Surrogate-model predictions for materials that may not exist (not calculations):

We ran ML-r²SCAN on Mg2ZnGa2Ir4Se12 [No. 71] and found that its electron effective mass is 0.31 electron masses.